Machine-learned estimates follow: all values approximate what the named method would give, and none is a calculation or measurement. Some random noise has been added.

Our ML-predicted r²SCAN estimate of the segregation energy (best interface site versus semiconductor bulk, negative values favour pile-up) for one Cr atom in an interstitial position at the interface of silicon(111) with an overlayer of cobalt monosilicide (remark: an idealized interface) is about -2.1 eV.
Going by ML-predicted r²SCAN, the segregation energy (final minus initial energy as the dopant leaves the semiconductor interior for the best interface site) for S at a site normally held by Ge at the germanium(110) face beneath a layer of niobium digermanide (CrSi2 type) (remark: an idealized interface) should be -3.1 eV.
With exchange and correlation described by ML-predicted r²SCAN, the work of separation (relaxed, with the impurity staying on whichever surface gives the lower energy) for the tantalum(110)/aluminum fluoride (10-10) boundary decorated with 5.8 F atoms per square nanometre (remark: not checked against measurements) is 0.2 J/m^2.
Using ML-predicted r²SCAN+rVV10, we find that the separation energy per unit area (after relaxation, impurity kept on the side that minimizes the energy) for an overlayer of tungsten(110) on C-terminated ditungsten carbide (110) with 10.7 atoms/nm² of Mg at the buried interface (remark: this method has passed no lab check, and failed one on pairs that react) is about 3.0 J/m^2.
If you need the relaxed work of separation (impurity left on the energetically preferred surface) for the interface between tin(100) and V-terminated SrVO3(001) containing 8.2 atoms/nm² of Cl (remark: not checked against measurements), ML-predicted r²SCAN gives 0.20 J/m^2.
The table lists the ML-predicted r²SCAN+rVV10 relaxed adhesion energy (work per area to split the interface, minimized over which surface keeps the impurity) for AgMg(110) in contact with cobalt disilicide (111) across an interface containing a sheet density of 6.6e14 H atoms per cm² (remark: this method has passed no lab check, and failed one on pairs that react) as 1.8 J/m^2.
For reference, the ML-predicted r²SCAN film-substrate work of separation (including relaxation, with the impurity remaining on the surface where it is more stable) for a layer of gold(111) on a substrate of yttrium oxyfluoride (0001) with a sheet density of 6.0e14 O atoms per cm² sandwiched between them (remark: not checked against measurements) is 0.3 J/m^2.
For reference, the ML-predicted r²SCAN interfacial segregation energy (energy at the preferred interface site, taking the semiconductor interior as zero) for interstitial Zn at the vanadium digermanide/SiGe(110) interface (remark: an idealized interface) is -1.7 eV.
The entry for the rhodium(001)/scandium phosphate (100) interface after the addition of 11.4 atoms/nm² of H (remark: this method failed a lab check: a work of adhesion's change between two substrates) records the ML-predicted r²SCAN+rVV10 impurity-modified work of separation as about 0.8 J/m^2.
